These calculated values have been blurred a little, so none is exact

Formula; Symmetry; System; Method; Remark; Result
4H-SiC; -; aluminum in place of one silicon atom paired with beryllium in place of one silicon atom; approximate HSE06; -; binding energy in the neutral charge state 0.22 eV
monoclinic ZrO2; -; Ti on Zr's site next to interstitial F; approximate HSE06; "Ti_Zr–F_i can rearrange into a lower defect; F_i can rearrange into a lower defect"; binding energy associated with Ti_Zr(0) + F_i(-1) → Ti_Zr–F_i(-1) 0.33 eV
diamond cubic Si; Fd-3m; Ge on Si's site next to In on Si's site; approximate HSE06; Ge_Si–In_Si(0) may not be converged; binding energy of the pair in charge state 0 0.51 eV
β-Ga2O3; -; Ti on the Ga sublattice paired with the N_O substitutional defect at nearest-neighbour distance; approximate HSE06; -; equilibrium binding energy at the conduction band's bottom 0.08 eV